At the ML-GW (G0W0 from r2SCAN) level, Ca2ZnTeO6 [C2/m] shows an estimated band gap E_g of 4.64 eV.

According to ML-r2SCAN+U, Ba3CaPa2Nb4CuO20 [Pmna] has an estimated band gap E_g of 1.97 eV.